Properties predicted by machine learning for possibly hypothetical materials.

| Crystal | Space group | Theory | K_0 [GPa] |
|---|---|---|---|
| C₁₀H₁₉Br₂N₃ | #4 | ML-r2SCAN+rVV10 | 11.8 |